Provenance: each value below was estimated by a machine-learned model emulating the named method, and none was calculated or measured. Some random noise has been added.

Evaluating the segregation energy for Mg on the Ge sublattice at the interface between ScSi (CrB type) and Ge(001) (remark: an idealized interface) with ML-r2SCAN gives -2.1 eV.
When the Pt interstitial where CoSi (FeSi type) meets Si(110) (remark: an idealized interface) is treated with ML-r2SCAN, the dopant segregation energy is about -2.55 eV.
We consider N on the Si sublattice at an interface site in the Tl/SiGe(110) stack (remark: an idealized interface), for which the ML-r2SCAN interface segregation energy is about -1.67 eV.
The ML-r2SCAN functional places the segregation energy (energy change on moving the dopant from inside the semiconductor to its most stable interface site) for the F_i defect located at the Si(111)/Mo3Si (A15) boundary (remark: an idealized interface) at -0.83 eV.
With ML-r2SCAN, the dopant segregation energy for the IrSn (relaxed from COD 1522618)/Si(001) interface with Te on the Si sublattice (remark: an idealized interface) is -1.8 eV.
For substitutional Ga on the Si site at the interface that SiGe(110) forms with Mg (remark: an idealized interface), the ML-r2SCAN segregation energy (negative when the best interface site is more stable than a site inside the semiconductor) is about -0.3 eV.
For N substituting for Si at the interface that SiGe(001) forms with V (remark: an idealized interface), ML-r2SCAN gives the segregation energy (negative when the best interface site is more stable than a site inside the semiconductor) as -4.0 eV.
For a single N atom replacing Si in the interfacial region of Pt2Ge (Fe2P type)/Si(111) (remark: an idealized interface), ML-r2SCAN gives the bulk-to-interface transfer energy (dopant energy at the best interface site minus that in the semiconductor) as -0.9 eV.
The ML-r2SCAN number for the segregation energy (dopant energy at the best interface site minus that inside the semiconductor) of one As atom in place of a host Ge atom at the HfSn (relaxed from COD 2310242)/Ge(001) interface (remark: an idealized interface) is about -1.6 eV.
Property: bulk-to-interface segregation energy; system: Zn on a host lattice site at the Si(111) face beneath a layer of Mo3Ge (remark: an idealized interface); ML-r2SCAN value: -1.77 eV.
In this work, the segregation energy (energy change on moving the dopant from inside the semiconductor to its most stable interface site) for the Ni interstitial at the interface between Sc5Si3 and Ge(001) (remark: an idealized interface) at the ML-r2SCAN level is -2.0 eV.
With exchange and correlation described by ML-r2SCAN, the segregation energy (dopant energy at the best interface site minus that inside the semiconductor) for an interstitial Fe atom at the boundary between Ge(001) and a film of amorphous TiO2 (remark: an idealized interface; a learned potential made the glass) is -0.7 eV.
We report the ML-r2SCAN best-site segregation energy (interface minus semiconductor interior) for the Cl_i defect located at the Ge(110)/TaC (rock salt) boundary (remark: an idealized interface) as about -2.4 eV.
